Machine-learning estimates, not calculations

| Crystal | Theory | Remark | W_sep [J m⁻²] |
|---|---|---|---|
| hexagonal Pt₂Ge (101̄1)/cubic TiC (100) | estimated r²SCAN+rVV10 | - | 2.61 |
| fluorite-type PtIn₂ (111)/orthorhombic RuB₂ (001) | estimated r²SCAN+rVV10 | - | 2.38 |
| Pm-3m YZn(100) on P4/mmm NbIr(100) | estimated r²SCAN+rVV10 | - | 4.28 |
| orthorhombic YGe₃ (010)/cubic CsPbCl₃ (100) | estimated r²SCAN+rVV10 | this method failed a lab check: work of separation | 1.2 |
| rhombohedral AgScO₂ (0001)/hexagonal GaN (0001)A | estimated r²SCAN+rVV10 | - | 1.83 |
| hexagonal BeO (112̄0)/rhombohedral Ca₂AsI (101̄4) | estimated r²SCAN+rVV10 | - | 0.46 |
| tetragonal Ga₂AsP (001) [zincblende (100)]/cubic Na₂S (111) | estimated r²SCAN+rVV10 | - | 0.66 |
| tetragonal TiAl (001)/fcc Ni (100) | estimated r²SCAN+rVV10 | - | 5.75 |
| Fd-3m Ge(100) on Fm-3m RbBr(110) | estimated r²SCAN+rVV10 | - | 0.41 |
| cubic YSb (100)/cubic Pd₁₃Te₃ (100) | estimated r²SCAN+rVV10 | - | 2.58 |
| tetragonal CuInSe₂ (101)/tetragonal Cu₂ZnGeSe₄ (101) | estimated r²SCAN+rVV10 | - | 1.4 |
| body-centered tetragonal In (110)/hexagonal Nb₃S₄ (101̄0) | estimated r²SCAN+rVV10 | - | 1.47 |
| Pm-3m NdCd(111) on P-3m1 HfSe2(0001) | estimated r²SCAN+rVV10 | this method failed a lab check: work of separation | 1.36 |
| Si₃N₄ (101̄0) (α-silicon nitride type)–Ag (111) interface | estimated r²SCAN+rVV10 | this method failed its lab check | 1.33 |
| tetragonal CoPt (001)/perovskite NdRhO₃ (100) | estimated r²SCAN+rVV10 | this method failed a lab check: work of separation | 3.25 |
| orthorhombic FeAl₆ (100)/zircon-type HfSiO₄ (101) | estimated r²SCAN+rVV10 | this method failed a lab check: work of separation | 1.86 |
| 1T-PtTe₂ (0001)/fcc Pd (111) | estimated r²SCAN+rVV10 | - | 2.1 |
| Ba(110) on La2SiO5(−101) (X1 oxyorthosilicate structure) | estimated r²SCAN+rVV10 | this method failed a lab check: a work of adhesion's change between two substrates | 0.7 |
| tetragonal Mo₃B₂ (110)/orthorhombic BaAg₂ (112) | estimated r²SCAN+rVV10 | - | 2.62 |
| tetragonal Cu₂HgGeS₄ (110)/cubic ScN (100) | estimated r²SCAN+rVV10 | - | 0.84 |
| orthorhombic BaTiO₃ (100)/orthorhombic Cs₂Se₃ (010) | estimated r²SCAN+rVV10 | - | 0.63 |
| P21/c La2Si2O7(001) on I-42d CaGeN2(101) | estimated r²SCAN+rVV10 | - | 2.1 |
| body-centered tetragonal In (110)/cubic NaCl (100) | estimated r²SCAN+rVV10 | this method failed a lab check: work of separation | 0.24 |
| rhombohedral KBrO₃ (112̄0)/tetragonal AgGaS₂ (110) | estimated r²SCAN+rVV10 | - | 0.46 |